Surrogate-model predictions

* GaP, -1 state of Sb on interstitial sites, zinc-blende: estimated r2SCAN migration barrier 1.01 eV